Machine-learned estimates follow: all values approximate what the named method would give, and none is a calculation or measurement. Some random noise has been added.

If surrogate hybrid DFT (HSE06) is used for Na at an interstitial site adjacent to a F-for-S substitution in tungstenite (WS₂) (P6₃/mmc), the resulting binding energy Eb for neutral defects (> 0 is attractive) is 0.9 eV.
With surrogate hybrid DFT (HSE06), the binding energy (positive if they attract) (between neutral defects) for P on Al's site next to S on N's site in wurtzite AlN (P63mc) is about 0.4 eV.
For the indium-sulfur pair (In_Al–S_As) in zinc-blende AlAs (F-43m, no. 216), the surrogate hybrid DFT (HSE06) E_bind for neutral pair from neutral constituents (positive = bound) is 0.8 eV.
Checked the surrogate hybrid DFT (HSE06) E_bind (positive = bound) for neutral defects for Bi on O's site next to interstitial Ti in Cu2O (Pn-3m) and got 1.55 eV.
The surrogate hybrid DFT (HSE06) prediction for the E_b (neutral defects, positive if bound) of the Cu_i–Fe_i complex in wurtzite BeO is about 0.98 eV.
In this work, the binding energy (positive if they attract) (between neutral defects) for a defect pair of Sb on the O site and Re on the Mg site in MgO (magnesium oxide) (Fm$\bar{3}$m, cubic) at the surrogate hybrid DFT (HSE06) level is 5.12 eV.
The E_b (> 0 is attractive) for neutral defects obtained with surrogate hybrid DFT (HSE06) for V(Sn)-Mg(Sn) in α-OSn (P4/nmm) is 0.46 eV.
Applied to the Be_Mg–Va_O center in rock salt magnesium monoxide, surrogate hybrid DFT (HSE06) gives the pairing energy for neutral pair from neutral constituents (positive if bound) as 0.39 eV.
Checked the surrogate hybrid DFT (HSE06) E_b for neutral defects (positive = bound) for the Cd–H complex (Cd_Ga–H_i) in 3C-GaP and got 2.18 eV.
Turning to the complex formed by boron in an interstitial position and barium incorporated on the titanium sublattice in anatase TiO₂, the surrogate hybrid DFT (HSE06) binding energy (positive if they attract) (between neutral defects) amounts to 5.1 eV.
The binding energy (positive if they attract) (between neutral defects) for Ag on Si's site next to interstitial Nb in Si2N2O (Cmc21), according to surrogate hybrid DFT (HSE06), is about 8.9 eV.
The surrogate hybrid DFT (HSE06) functional places the binding energy (positive if they attract) (between neutral defects) for an interstitial silver atom paired with an interstitial zinc atom in anatase titanium dioxide (I41/amd, No. 141) at 0.3 eV.
